# Learned estimates of DFT results for materials that may not exist (not first-principles results)

formula; space group; case; theory; remark; result
Al3 Si1 Th2; P6/mmm, #191; (11-20) slab; ML-r2SCAN; -; specific surface energy 1.3 J/m²
ordered Ti0.5Hf0.5Fe5; Pmmm, #47; -; ML-r2SCAN; -; ħω_p 4.0 eV
cubic CuBr(110) covered by cubic CdTe(110); -; -; ML-r2SCAN+rVV10; this method failed a lab check; work of separation per unit area 0.3 J/m²
Na2SnO3; C2/c; -; ML-r2SCAN; -; electronic dielectric constant 3.2
AlAs/In0.5625Ga0.4375As0.3125P0.6875 on Si(110); -; -; ML-HSE06 with spin–orbit coupling; this method failed a lab check; conduction band offset ΔEc (positive if lower in AlAs) 0.1 eV
amorphous Si86Zr14 oxynitride with 34% N; -; -; ML-r2SCAN+rVV10; a learned potential made the glass; density 3.0 g cm⁻³
a-PO1.82N0.45 deposited on 3C-SiC; -; -; ML-r2SCAN with hybrid band edges; "a learned potential made the glass; this method failed a lab check"; conduction band offset ΔEc (positive if lower in 3C-SiC) 3.9 eV
Bi1 Sc1 Te3; R3m, #160; nickel dopant on a scandium site (NiSc); ML-HSE06; further charges may be stable; (−/0) level relative to the valence band maximum 0.0 eV
Ba1 Cu1 In1 S3; Pmn21, #31; -; ML-DD-RSH-CAM with spin-orbit coupling; -; estimated bandgap 2.3 eV
Zr3InGaGe6O21; P3; -; ML-HSEsol; -; static k value 14
Al4 Au3 In5 La1 Nb1; I-42d, #122; -; ML-r2SCAN; -; ħω_p 2.7 eV
Al7 Cu1 Mg2; P4mm, #99; -; ML-r2SCAN+rVV10; -; B0 77 GPa